Y6ZnTe3Se2 in C2/m by ML-r²SCAN+rVV10 → N(EF) 0.36 per eV per atom
CuZnSn in F-43m, neutral vacancy on the copper sublattice, Cu-rich by ML-r2SCAN → ΔEf without atomic relaxation 0.6 eV